- triclinic F48ReSb7Se4Te12 (space group P1): ML-r2SCAN+rVV10 effective mass of electrons 10.2 mₑ
- tetragonal Al5Fe4Pd (space group P4/mmm): ML-DFT (r2SCAN) plasma energy 3.10 eV
- monolayer WSi2N4 on As(0001): ML-r2SCAN+rVV10 ideal work of separation (unrelaxed) 0.27 J m-2
- Y6RhO5 (space group C2/m): ML-DFT (r2SCAN) electron-phonon resistivity at 300 K 92 μΩ·cm
- orthorhombic Au2Ba3Zn3 (space group Cmcm): ML-DFT (r2SCAN) estimated energy band gap 0.00 eV
- tetragonal BiF4Fe (space group P4/nnc), neutral missing iron atom (v_Fe), Fe-rich: ML-DFT (r2SCAN) E_form 0.98 eV
- ML WS2 with an amorphous Lu2Si2O7 overlayer: ML-r2SCAN with hybrid band edges (remark: a learned potential made the glass; this method failed a lab check) conduction-band offset ΔEc (Lu2Si2O7 relative to WS2) 2.41 eV
- non-crystalline 26.6Sc2O3–53.2SnO2–20.3WO3 (mol%): ML-r2SCAN with HSE06's shift (remark: a learned potential made the glass; this method failed a lab check) estimated optical gap E_opt from Tauc extrapolation 3.97 eV
- monoclinic BeCaSe4Sn2 (space group P2/m), iron incorporated on the beryllium sublattice (Fe_Be): ML-hybrid DFT (HSE06) (remark: further charges may be stable) (0/+) thermodynamic transition level above the valence band edge 0.01 eV
- orthorhombic Cd2O4RaRb2S4Sr4 (space group Cmmm): ML-DFT (r2SCAN) ε_inf 4.08
- cubic In5Ir2Y4 (space group F-43m): ML-DFT (r2SCAN) heat of formation -0.68 eV per atom
- GaN with an amorphous Sn0.5Si0.5O1.22N0.52 overlayer: ML-r2SCAN with hybrid band edges (remark: a learned potential made the glass; this method failed a lab check) conduction-band offset ΔEc (Sn0.5Si0.5O1.22N0.52 relative to GaN) 0.50 eV
- orthorhombic Ge3Ru2, hydrogen in an interstitial position (H_i): ML-hybrid DFT (HSE06) (remark: further charges may be stable) (0/+) thermodynamic transition level above the valence band edge 0.86 eV
- orthorhombic CoCrF13Na6 (space group Imm2): ML-hybrid DFT (HSE06) estimated energy band gap 2.75 eV
- junction between InAs and CdSe, strained to GaAs (110): ML-HSE06 + SOC (remark: this method failed a lab check) CBO (CdSe relative to InAs) 0.03 eV
- triclinic K17Nd16O7(1-31) surface (space group P1): ML-DFT (r2SCAN) surface energy γ 0.25 J m-2